Estimates, from a fitted model

For each compound: ML-estimated band gap [eV]; ML-estimated volume per atom [Å³]; ML-estimated θ_D [K]
Lu0.96Tm0.04VO4 | 3.77, 12.85, 409
Nd2Sn3As4O17 | 3.83, 14.00, 379
Br0.2Ru0.8S1.96 | 1.22, 16.42, 430
BaGd1.02Sm0.98O4 | 4.86, 16.46, 355
Pb0.98Sn0.02Se | 0.18, 28.7, 167
Sr5Nb2ZnBi2O14 | 3.01, 14.14, 349
KEuGeSe4 | 1.39, 28.8, 164
In3NiSb8Cl3O18 | 2.86, 16.13, 270